A fitted model's guesses:

- Hf3GeO8 in I-42m, Nb_{Hf} center: ML-DD-RSH-CAM (remark: further charges may be stable) (0/+1) defect level below the bottom of the conduction band 3.16 eV
- AgBi2Se3Cl in P2_1/m, V_{Cl} center: ML-hybrid DFT (HSE06) (remark: further charges may be stable) (0/+1) defect level below the bottom of the conduction band 0.00 eV
- Mg3ZnO4 in Pm-3m, F_{O} center: ML-r²SCAN with HSE06 band edges (remark: further charges may be stable) (0/+1) defect level below the bottom of the conduction band 0.02 eV
- BaAgSF in P4/nmm, V_{S} center: ML-DD-RSH-CAM (remark: further charges may be stable) (0/+1) defect level below the bottom of the conduction band 1.95 eV
- K2AuP in Cmcm, Tm_{Au} center: ML-r²SCAN+rVV10 with HSE06 band edges (remark: further charges may be stable; 4f levels left out) (0/+1) defect level below the bottom of the conduction band 0.68 eV
- Ba2MgGe2O7 in P-421m, Sb on Ge's site: ML-r²SCAN with HSE06 band edges (remark: further charges may be stable) (0/+1) defect level below the bottom of the conduction band 2.14 eV
- NiSi2O5 in Pnma, B_{Si} center: ML-r²SCAN with HSE06 band edges (remark: further charges may be stable) (0/+1) defect level below the bottom of the conduction band 5.00 eV
- YScO2Te in P21/m, Hf on Sc's site: ML-r²SCAN with HSE06 band edges (remark: further charges may be stable) (0/+1) defect level below the bottom of the conduction band 0.12 eV
- LiMg(CO3)(OH) in Pmn2_1, V_{H} center: ML-r²SCAN with HSE06 band edges (remark: further charges may be stable) (0/+1) defect level below the bottom of the conduction band 6.13 eV
- ZnTiO3 in P4mm, V_{Ti} center: ML-r²SCAN with HSE06 band edges (remark: further charges may be stable) (0/+1) defect level below the bottom of the conduction band 3.04 eV
- Ca3SiO in Imma, F_{O} center: ML-r²SCAN with HSE06 band edges (remark: further charges may be stable) (0/+1) defect level below the bottom of the conduction band 0.00 eV
- C11H13N5 in P-1, N_{C} center: ML-hybrid DFT (HSE06) (remark: further charges may be stable) (0/+1) defect level below the bottom of the conduction band 3.61 eV
- Ag10Zr4O13 in P-1, H_{i} center: ML-r²SCAN with HSE06 band edges (remark: further charges may be stable) (0/+1) defect level below the bottom of the conduction band 0.07 eV
- KSb in P21/c, P on Sb's site: ML-hybrid DFT (HSE06) (remark: further charges may be stable) (0/+1) defect level below the bottom of the conduction band 1.23 eV
- hexagonal CsCdBr3, In_{Cd} center: ML-r²SCAN+rVV10 with HSE06 band edges (remark: further charges may be stable) (0/+1) defect level below the bottom of the conduction band 1.37 eV
- Sr2Al2O5 in Ima2, N_{O} center: ML-r²SCAN with HSE06 band edges (remark: further charges may be stable) (0/+1) defect level below the bottom of the conduction band 3.86 eV
- HgS in F-43m, La_{Hg} center: ML-hybrid DFT (HSE06) (remark: further charges may be stable) (0/+1) defect level below the bottom of the conduction band 0.00 eV
- Cd3SiO5 in P4/nmm, O_{i} center: ML-hybrid DFT (HSE06) (remark: further charges may be stable) (0/+1) defect level below the bottom of the conduction band 1.26 eV
- Ag2BeSnSe4 in I-4, F_{Se} center: ML-r²SCAN+rVV10 with HSE06 band edges (remark: further charges may be stable) (0/+1) defect level below the bottom of the conduction band 0.90 eV
- CuNiSbSe3 in P2_12_12_1, Cu_{Ni} center: ML-hybrid DFT (HSE06) (remark: further charges may be stable) (0/+1) defect level below the bottom of the conduction band 0.72 eV
- Ba4HfO6 in R-3c, Ca_{Ba} center: ML-DD-RSH-CAM (remark: further charges may be stable) (0/+1) defect level below the bottom of the conduction band 4.50 eV
- TlCd(NO2)3 in R3, Cl on O's site: ML-hybrid DFT (HSE06) (remark: further charges may be stable) (0/+1) defect level below the bottom of the conduction band 2.84 eV
- CaF2 in Fm-3m, O on F's site: ML-hybrid DFT (HSE06) (remark: further charges may be stable) (0/+1) defect level below the bottom of the conduction band 7.53 eV
- YF3 in P-3c1, Y_{i} center: ML-r²SCAN with HSE06 band edges (remark: further charges may be stable) (0/+1) defect level below the bottom of the conduction band 1.72 eV
- Ta2RuPtSn2 in I-42d, Al on Sn's site: ML-hybrid DFT (HSE06) (remark: further charges may be stable) (0/+1) defect level below the bottom of the conduction band 1.30 eV
- Sn2(SeO3)2(SeO4) in C2/c, N_{O} center: ML-hybrid DFT (HSE06) (remark: further charges may be stable) (0/+1) defect level below the bottom of the conduction band 3.36 eV
- Ta2Pt3Se8 in Pbam, H_{i} center: ML-r²SCAN with HSE06 band edges (remark: further charges may be stable) (0/+1) defect level below the bottom of the conduction band 0.16 eV
- K2CdO2 in Pbcn, Ho_{Cd} center: ML-hybrid DFT (HSE06) (remark: further charges may be stable; 4f levels left out) (0/+1) defect level below the bottom of the conduction band 0.07 eV
- Na2S in Fm-3m, F on S's site: ML-hybrid DFT (HSE06) (remark: further charges may be stable) (0/+1) defect level below the bottom of the conduction band 0.56 eV
- Cd3SeS2 in Fdd2, In_{Cd} center: ML-hybrid DFT (HSE06) (remark: further charges may be stable) (0/+1) defect level below the bottom of the conduction band 0.01 eV
- B6Se7 in P4_2/nmc, Cl_{Se} center: ML-r²SCAN with HSE06 band edges (remark: further charges may be stable) (0/+1) defect level below the bottom of the conduction band 0.95 eV
- In(NO3)3 in Cc, Bi_{O} center: ML-r²SCAN with HSE06 band edges (remark: further charges may be stable) (0/+1) defect level below the bottom of the conduction band 2.62 eV